Learned estimates of DFT results for possibly hypothetical materials.

1. Zn₀.₁₈₇₅Mg₀.₈₁₂₅S₀.₅₆₂₅Se₀.₄₃₇₅/GaAs heterojunction (substrate: ZnSe(001)): ML-HSE06 + spin-orbit coupling (remark: this method failed a lab check) hole barrier from the first layer into the second -1.92 eV
2. MnHPO₃·2H₂O in P2₁2₁2₁, no. 19: ML-r²SCAN+U and HSE06 static permittivity 6.18
3. Mg₃SrSiN₄ in I4₁/a, no. 88, Al_Si defect: ML-r²SCAN with HSE06 band edges (remark: further charges may be stable) transition level above valence band (0/-1) 0.67 eV
4. interface between LaPd₃ and ZnS(110): ML-r²SCAN interface energy -0.14 J/m²
5. Ta₆S(10-1) grown on CuGaS₂(110): ML-r²SCAN+rVV10 (remark: this method failed a lab check) work of separation 2.57 J/m²
6. Ac2Te2O7 in Fd-3m: ML-r²SCAN hole mass 0.92 m_e
7. amorphous Hf83Ni17 oxynitride with 7% N: ML-r²SCAN+rVV10 (remark: a learned potential made the glass) Young's modulus 149 GPa
8. magnesium cadmium telluride (MgCdTe₂) in R3m, no. 160, Cd_Mg + Mg_Cd antisite pair, charge: 0: ML-r²SCAN+rVV10 energy to exchange two nearby atoms -0.03 eV
9. interface between Hf₂Si and ZnS(001): ML-r²SCAN with HSE06 band edges (remark: this method failed a lab check) electron barrier 0.95 eV
10. intermetallic ErCo₂Bi in Pmma, no. 51, (100) surface plane: ML-r²SCAN surface energy 0.93 J/m2
11. intermetallic TmCo₃Be₂ in P6/mmm, no. 191, (10-10) surface plane: ML-RPBE adsorption energy of C by RPBE 1.29 eV
12. C6H5Na2ClO5S in P21/c: ML-r²SCAN+rVV10 hole mass 8.3 m_e
13. ZnSiAs₂ in I-42d, no. 122, Si_Zn + Zn_Si antisite pair, charge: 0: ML-r²SCAN energy to exchange two nearby atoms 1.26 eV
14. beryllium zinc copper oxide (Be₂Zn₃Cu₃O₈) in C2/c, no. 15: ML-HSE predicted band gap 3.06 eV
15. gold tin germanide (AuSn₅Ge) in Pm, no. 6, (121) surface plane: an ML model of the study of adsorption in HSE06+D4 (starting from r²SCAN+rVV10's structures) adsorption energy of O by HSE06+D4 0.40 eV
16. crystalline Ir₃W/amorphous Al₂O₃ interface, with 2 O/nm² at the interface: ML-r²SCAN (remark: a learned potential made the glass) unrelaxed work of separation 1.93 J/m²
17. interface between GdB₆ and β-Ga₂O₃(100): ML-r²SCAN with HSE06 band edges (remark: this method failed a lab check; 4f levels left out) electron barrier 0.08 eV
18. interface between YGe and ZnO(0001): ML-r²SCAN with HSE06 band edges (remark: this method failed a lab check) electron barrier -0.48 eV
19. amorphous In49Sn26Zn16C9 oxide: ML-r²SCAN+rVV10 (remark: a learned potential made the glass) density 6.40 g/cm³
20. Gd₄Na₅Si₄O₁₆F in I-4, no. 82: ML-r²SCAN electronic permittivity 3.03
21. Na(110) grown on hexagonal GaN(11-20): ML-r²SCAN+rVV10 (remark: this method failed a lab check) work of separation 0.97 J/m²
22. Rh₂SbTe₃ in Pm, no. 6: ML-LDA bulk modulus 119 GPa
23. InN(11-20) grown on cubic TaN(100): ML-r²SCAN+rVV10 (remark: this method failed a lab check) work of separation 2.47 J/m²
24. Ni(111)/AlN(11−20) (wurtzite structure) stack: ML-r²SCAN+rVV10 with HSE06 band edges electron barrier 3.10 eV
25. germanium-antimony-tellurium glass (9 at.% Ge, 16 at.% Sb and 75 at.% Te): an ML model of a learned potential density 5.82 g/cm³
26. CdYCsPo₃ in Cmcm, no. 63: ML-r²SCAN mean lattice thermal conductivity with one isotope of each element at 300 K by the Boltzmann equation in r2SCAN 0.73 W/(m K)
27. β-Al₀.₅Ga₁.₅O₃/β-Al₁.₂₅In₀.₂₅Ga₀.₅O₃ heterojunction (substrate: β-In₀.₂₅Ga₁.₇₅O₃(010)): an ML model of a dielectric-dependent hybrid + spin-orbit coupling (remark: this method failed a lab check) electron barrier from the first layer into the second 0.30 eV
28. Cu3Al4V6O24 in P1: ML-r²SCAN+U hole mass 17.3 m_e
29. PbBi8Ge5O24 in I-4: ML-r²SCAN electronic permittivity 5.04
30. Ba₀.₅Sr₀.₅Sn₀.₅Ti₀.₅O₃/PbTiO₃ heterojunction (substrate: BiAl₀.₂₅Sc₀.₇₅O₃(001)): an ML model of a dielectric-dependent hybrid + spin-orbit coupling (remark: this method failed a lab check) electron barrier from the first layer into the second -1.36 eV
31. WC in P-6m2: ML-r²SCAN, quasi-harmonic to first order mean linear thermal expansion at 300 K by r2SCAN 3.6 10⁻⁶/K
32. PtAs₂(110)/Cu₂O(110): ML-r²SCAN+rVV10 with HSE06 band edges valence offset (film less substrate) 0.44 eV